At the ML-DFT (r2SCAN) level, NiMn4As3 (P6/mmm) shows a reflectance at a wavelength of 550 nm of 48.8 %.
According to ML-DFT (r2SCAN), Sc6Hf2CaGe3C2N (P-6m2) has a reflectance at a wavelength of 550 nm of 43.6 %.
At the ML-r2SCAN+rVV10 level, Te6Pt6Se2S (R-3m) shows a reflectance at a wavelength of 550 nm of 56.8 %.
At the ML-DFT (r2SCAN) level, ZnCuRh6Sr2 (C2/m) shows a reflectance at a wavelength of 550 nm of 61.6 %.
According to ML-DFT (r2SCAN), BaAlSn (P1) has a reflectance at a wavelength of 550 nm of 45.5 %.
At the ML-r2SCAN+rVV10 level, RbCuZrLa2S (Cmcm) shows a reflectance at a wavelength of 550 nm of 46.2 %.
According to ML-DFT (r2SCAN), NiIn7Zr4Sb6 (C2/m) has a reflectance at a wavelength of 550 nm of 58.3 %.
At the ML-DFT (r2SCAN) level, ScPd6Al4 (P-6m2) shows a reflectance at a wavelength of 550 nm of 52.1 %.
According to ML-DFT (r2SCAN), PrInGe2 (P42mc) has a reflectance at a wavelength of 550 nm of 58.5 %.
At the ML-DFT (r2SCAN) level, IrGeAs (P-3) shows a reflectance at a wavelength of 550 nm of 43.7 %.
At the ML-DFT (r2SCAN) level, NiAl3Sr2 (P21/c) shows a reflectance at a wavelength of 550 nm of 52.6 %.
At the ML-DFT (r2SCAN) level, Zn4Sc5Y (P4/mmm) shows a reflectance at a wavelength of 550 nm of 49.2 %.
According to ML-DFT (r2SCAN), SnMoB4 (Immm) has a reflectance at a wavelength of 550 nm of 51.7 %.
According to ML-DFT (r2SCAN), ordered GeGa1.5Al0.5 (Cm) has a reflectance at a wavelength of 550 nm of 59.2 %.
According to ML-DFT (r2SCAN), ISe2 (Pa-3) has a reflectance at a wavelength of 550 nm of 34.4 %.
According to ML-DFT (r2SCAN), ThSmCaGe2 (P4/mmm) has a reflectance at a wavelength of 550 nm of 47.5 %.
At the ML-DFT (r2SCAN) level, RhCo2ScC (P4/mmm) shows a reflectance at a wavelength of 550 nm of 51.0 %.
According to ML-DFT (r2SCAN), HfZrSn4 (F-43m) has a reflectance at a wavelength of 550 nm of 57.3 %.
According to ML-DFT (r2SCAN), CoZn2Mg4 (P-6m2) has a reflectance at a wavelength of 550 nm of 69.1 %.
According to ML-DFT (r2SCAN), Au6RuAg4Fe3Tl2 (Cmcm) has a reflectance at a wavelength of 550 nm of 63.2 %.
According to ML-DFT (r2SCAN), Mg2MnRuN4 (P-62m) has a reflectance at a wavelength of 550 nm of 40.2 %.
At the ML-DFT (r2SCAN) level, PaNbTi2 (P4/mmm) shows a reflectance at a wavelength of 550 nm of 57.4 %.
At the ML-DFT (r2SCAN) level, ScHfMg2 (Fm-3m) shows a reflectance at a wavelength of 550 nm of 57.4 %.
According to ML-DFT (r2SCAN), Al4Zn6Cr5 (P4/mmm) has a reflectance at a wavelength of 550 nm of 58.2 %.
According to ML-DFT (r2SCAN), Ag3GaMg (P21/m) has a reflectance at a wavelength of 550 nm of 74.0 %.
According to ML-DFT (r2SCAN), AlGa3Ca3 (Imm2) has a reflectance at a wavelength of 550 nm of 55.3 %.
At the ML-DFT (r2SCAN) level, LaPt2Zn (Fmm2) shows a reflectance at a wavelength of 550 nm of 50.1 %.
At the ML-DFT (r2SCAN) level, Ca2Pd2Pt4Y (I4/mmm) shows a reflectance at a wavelength of 550 nm of 55.7 %.
At the ML-DFT (r2SCAN) level, GaNi2Ge2 (Pmmn) shows a reflectance at a wavelength of 550 nm of 58.3 %.
According to ML-DFT (r2SCAN), CuIn6Al (P4/mmm) has a reflectance at a wavelength of 550 nm of 89.5 %.
According to ML-DFT (r2SCAN), Sc4Sr (I4/mmm) has a reflectance at a wavelength of 550 nm of 50.7 %.
At the ML-r2SCAN+rVV10 level, ordered Sr2Sb0.5As0.5 (P4/mmm) shows a reflectance at a wavelength of 550 nm of 22.7 %.